Surrogate-model predictions

According to surrogate r2SCAN+rVV10, P212121 BaGeO3(001) on P-3m1 SrMg2As2(10-11) has a work of separation of 0.68 J/m2. According to surrogate r2SCAN+rVV10, hafnium(101̄0) on an AlB2-type yttrium disilicide (112̄0) substrate has a work of separation of 2.9 J/m2.